Properties predicted by machine learning for known or invented materials.

Calculations on TaNb2W3 [P4/mmm, no. 123] with ML-DFT-r2SCAN yield a plasma frequency of 7.71 eV.